Estimated by a model fitted to DFT

zinc-blende InP (space group F-43m), S on P's site next to interstitial Co by ML-estimated HSE06 => complex binding energy (positive if bound) for E_F at the VBM -0.65 eV
β-Si₃N₄ (space group P6₃/m, #176), S_N-Crᵢ pair by ML-HSE06 => complex binding energy (positive if bound) for (S_N-Crᵢ)²⁻ formed from S_N⁻ + Crᵢ⁻ 1.3 eV
wurtzite GaN, Si_N-Sn_Ga pair by ML-predicted HSE06 => complex binding energy (positive if bound) for neutral pair from neutral constituents 2.61 eV
cubic Sc₂O₃, Mn_Sc-Crᵢ pair by ML-predicted HSE06 => complex binding energy (positive if bound) for (Mn_Sc-Crᵢ)⁻ formed from Mn_Sc⁻ + Crᵢ⁰ 1.26 eV
C (space group Fd-3m), Ge on C's site next to interstitial Be by ML-HSE06 => complex binding energy (positive if bound) for E_F at the VBM -0.12 eV
zinc-blende ZnSe, Mo_Zn-Naᵢ pair by ML-HSE06 => complex binding energy (positive if bound) for (Mo_Zn-Naᵢ)⁰ formed from Mo_Zn⁻ + Naᵢ⁺ 0.63 eV
diamond cubic Si, Ba_Si-Bi_Si pair by surrogate HSE06 => complex binding energy (positive if bound) for neutral pair from neutral constituents 1.22 eV
β-Ga₂O₃, Mo_Ga-Cuᵢ pair by surrogate HSE06 => complex binding energy (positive if bound) for (Mo_Ga-Cuᵢ)³⁺ formed from Mo_Ga²⁺ + Cuᵢ⁺ -0.56 eV
rutile tin(IV) oxide (space group P4₂/mnm, #136), complex formed by a fluorine dopant on an oxygen site and a rhenium dopant on a tin site by ML-estimated HSE06 => complex binding energy (positive if bound) for E_F at the VBM -1.17 eV
monoclinic ZrO₂ (space group P2₁/c, #14), Ca_Zr-P_Zr pair by estimated HSE06 => complex binding energy (positive if bound) for (Ca_Zr-P_Zr)⁻ formed from Ca_Zr²⁻ + P_Zr⁺ 0.96 eV
zinc-blende GaAs, K_Ga-S_As pair by ML-predicted HSE06 => complex binding energy (positive if bound) for neutral pair from neutral constituents 2.03 eV
HfZrO4 (space group Pc), Cu on Zr's site next to interstitial Li, an ordered alloy by surrogate HSE06 => complex binding energy (positive if bound) for (Cu_Zr-Liᵢ)²⁺ formed from Cu_Zr⁺ + Liᵢ⁺ 0.55 eV
monoclinic HfO2 (space group P21/c), Na on Hf's site next to a vacancy of Hf by ML-HSE06 => complex binding energy (positive if bound) for (Na_Hf-V_Hf)⁻ formed from Na_Hf⁻ + V_Hf⁰ 1.46 eV
wurtzite ZnO (space group P6₃mc, #186), Ag_Zn-V_O pair by surrogate HSE06 => complex binding energy (positive if bound) for E_F at the VBM 0.46 eV
CuAu-I ordered InGaAs2 (space group P-4m2), Cl on As's site next to Sn on In's site, an ordered alloy by surrogate HSE06 => complex binding energy (positive if bound) for neutral pair from neutral constituents 0.38 eV
alpha-Al₂O₃, C_O-Cuᵢ pair by estimated HSE06 => complex binding energy (positive if bound) for neutral pair from neutral constituents 5.65 eV